A fitted model's guesses for materials that may not exist

When Ba16ZrSn7O32 [C2/m, monoclinic] is calculated with ML-r2SCAN (remark: without LO-TO splitting), the highest-frequency Γ mode without LO–TO splitting is 689 cm⁻¹.
We ran ML-r2SCAN+rVV10 on NaAgAl2S4 [Pc] (remark: without LO-TO splitting) and found that its highest-frequency Γ mode without LO–TO splitting is 473 cm⁻¹.